Estimated by a model fitted to DFT

Within surrogate r2SCAN+rVV10, LuRh2(110) [Fd-3m] on top of Sc3InN(100) [Pm-3m] is found to have a work of separation of 3.7 J/m².

Within surrogate r2SCAN+rVV10, ScNiSb(110) [F-43m] on top of CuInTe2(110) [I-42d] is found to have a work of separation of 1.8 J/m².

TaB(010) [Cmcm] on top of Ca2PI(0001) [R-3m] was studied in surrogate r2SCAN+rVV10 (remark: this method failed a lab check: work of separation), where its work of separation equals 0.7 J/m².

Within surrogate r2SCAN+rVV10, Pb(001) on top of BaO(110) (remark: this method failed a lab check: a work of adhesion's change between two substrates) is found to have a work of separation of 0.8 J/m².

TaAs(101) [I41md] on top of Nb2B3(010) [Cmcm] was studied in surrogate r2SCAN+rVV10, where its work of separation equals 3.6 J/m².

TiGa3(001) [I4/mmm] on top of ZnGa2S4(100) [I-4] was studied in surrogate r2SCAN+rVV10 (remark: this method failed a lab check: work of separation), where its work of separation equals 1.4 J/m².

Pm-3m ThRh3(110) on I-42m V3S(110) was studied in surrogate r2SCAN+rVV10, where its work of separation equals 4.1 J/m².

Within surrogate r2SCAN+rVV10, Mo5Si3(100) [I4/mcm] on top of TaNi2(001) [I4/mmm] is found to have a work of separation of 4.8 J/m².

Within surrogate r2SCAN+rVV10, Ti6O(0001) [P-31c] on top of LaCu2(10-11) [P6/mmm] is found to have a work of separation of 3 J/m².

Within surrogate r2SCAN+rVV10, P-6m2 WC(10-10) on Fddd Ag2SeO4(011) (remark: this method failed a lab check: work of separation) is found to have a work of separation of 1.1 J/m².

Ti5Al2C3(0001) [R-3m] on top of BaZnOS(010) [Cmcm] was studied in surrogate r2SCAN+rVV10 (remark: this method failed a lab check: work of separation), where its work of separation equals 1.7 J/m².

Within surrogate r2SCAN+rVV10, CoSi2(111) [Fm-3m] on top of In(101) [I4/mmm] is found to have a work of separation of 1.7 J/m².

V3Si(111) [Pm-3n] on top of Sb2Te(0001) [P-3m1] was studied in surrogate r2SCAN+rVV10, where its work of separation equals 2.7 J/m².

Within surrogate r2SCAN+rVV10, P4/mmm TiAl(001) on P63/mmc SrAgP(10-10) (remark: this method failed a lab check: work of separation) is found to have a work of separation of 1.6 J/m².

Fm-3m ScSe(100) on Fm-3m TiN(100) was studied in surrogate r2SCAN+rVV10, where its work of separation equals 0.8 J/m².

Within surrogate r2SCAN+rVV10, LiTl(110) [Pm-3m] on top of Ho2O2Se(0001) [P-3m1] (remark: this method failed a lab check: work of separation) is found to have a work of separation of 0.8 J/m².

P63/mmc NbSe2(0001) on Fm-3m Rh(100) was studied in surrogate r2SCAN+rVV10, where its work of separation equals 2.2 J/m².

Within surrogate r2SCAN+rVV10, P63/m PrBr3(10-10) on P-3c1 Mg4Ta2O9(0001) is found to have a work of separation of 0.4 J/m².

Within surrogate r2SCAN+rVV10, TaS2(0001) [P63/mmc] on top of PbS(110) [Fm-3m] (remark: this method failed a lab check: work of separation) is found to have a work of separation of 0.5 J/m².

Within surrogate r2SCAN+rVV10, PtSn2(110) [Fm-3m] on top of BeO(11-20) [P63mc] (remark: this method failed a lab check: work of separation) is found to have a work of separation of 0.3 J/m².

Within surrogate r2SCAN+rVV10, Cu3Ge(100) [Pmmn] on top of NbSb2(10-1) [C2/m] is found to have a work of separation of 1.3 J/m².

Within surrogate r2SCAN+rVV10, TbPO4(110) [I41/amd] on top of BaF2(111) [Fm-3m] is found to have a work of separation of 0.7 J/m².

Within surrogate r2SCAN+rVV10, Pm-3n V3Sn(110) on Fm-3m Co2MnGe(110) is found to have a work of separation of 5 J/m².

Cs2TeCl6(110) [Fm-3m] on top of Ba3SiO5(112) [I4/mcm] was studied in surrogate r2SCAN+rVV10, where its work of separation equals 0.3 J/m².

P63/m Nb3S4(11-20) on P-6m2 GaSe(0001) was studied in surrogate r2SCAN+rVV10 (remark: this method failed a lab check: work of separation), where its work of separation equals 0.2 J/m².

Within surrogate r2SCAN+rVV10, Ti(0001) [P63/mmc] on top of MoSe2(0001) [P63/mmc] (remark: this method failed a lab check: work of separation) is found to have a work of separation of 1.8 J/m².

ScSe(100) [Fm-3m] on top of Na3OCl(100) [Pm-3m] was studied in surrogate r2SCAN+rVV10 (remark: this method failed a lab check: work of separation), where its work of separation equals 1.2 J/m².

Within surrogate r2SCAN+rVV10, Pm-3m NdHg(110) on P4/nmm BiOCl(001) (remark: this method failed a lab check: work of separation) is found to have a work of separation of 0.8 J/m².

Within surrogate r2SCAN+rVV10, CuBr(110) [F-43m] on top of KMgF3(110) [Pm-3m] is found to have a work of separation of 0.4 J/m².

Within surrogate r2SCAN+rVV10, Rh(001) on BaWO4(101) (scheelite structure) (remark: this method failed a lab check: a work of adhesion's change between two substrates) is found to have a work of separation of 0.9 J/m².

Within surrogate r2SCAN+rVV10, MgAu(111) [Pm-3m] on top of ThNi2(0001) [P6/mmm] is found to have a work of separation of 2.7 J/m².

Within surrogate r2SCAN+rVV10, Ru2Si(001) [Pnma] on top of LaPt2(110) [Fd-3m] is found to have a work of separation of 3.6 J/m².